formula & symmetry & theory & energy of formation [eV/atom] \\
\hline
K$_{3}$GdGa$_{2}$O$_{6}$ & C2/m, no. 12 & ML-r2SCAN meta-GGA & -2.23 \\